Learned estimates of DFT results for possibly hypothetical materials (not first-principles results):

We ran ML-r²SCAN on ZnOs2Ti3 [P4/mmm] and found that its heat of formation is -0.62 eV atom⁻¹.
When Be2Zn2CdS5 [I41/a] is calculated with ML-HSE06+D3, the heat of formation is -0.95 eV atom⁻¹.
We ran ML-r²SCAN on Cu2SiSb4Pd5 [P4/nmm] and found that its heat of formation is -0.28 eV atom⁻¹.
When Ir5Mg3La2CaBa3 [Fmm2] is calculated with ML-r²SCAN, the heat of formation is -0.43 eV atom⁻¹.
We ran ML-r²SCAN on Zr5Ta5GaAu [Cmmm] and found that its heat of formation is -0.16 eV atom⁻¹.
We ran ML-r²SCAN+rVV10 on SbNi2Te4 [C2/m] and found that its heat of formation is -0.16 eV atom⁻¹.
We ran ML-r²SCAN on SrMgSiAsPd [R-3] and found that its heat of formation is -0.81 eV atom⁻¹.
When BeMgSi2C3 [P63/mmc] is calculated with ML-r²SCANh, the heat of formation is -0.13 eV atom⁻¹.
When Al3ZnAg6 [P21/m] is calculated with ML-r²SCAN, the heat of formation is -0.03 eV atom⁻¹.
We ran ML-rev-vdW-DF2 on GdMgGaO4 [Pnma] and found that its heat of formation is -2.80 eV atom⁻¹.
We ran ML-DFT-LDA on Bi9La5Cd12O42 [C2/m] and found that its heat of formation is -1.61 eV atom⁻¹.
We ran ML-r²SCAN on V2Zn3O8 [R-3c] and found that its heat of formation is -2.14 eV atom⁻¹.
We ran ML-r²SCAN+U+rVV10 on YBiCo2Se5 [P21/m] and found that its heat of formation is -0.77 eV atom⁻¹.
When BaSr3Ca6Ag4 [C2/m] is calculated with ML-r²SCAN, the heat of formation is -0.14 eV atom⁻¹.
We ran ML-r²SCAN on Sc9Al8Si3Pd6 [Cmcm] and found that its heat of formation is -0.86 eV atom⁻¹.
When FeRb2Si [Fm-3m] is calculated with ML-r²SCAN, the heat of formation is 0.21 eV atom⁻¹.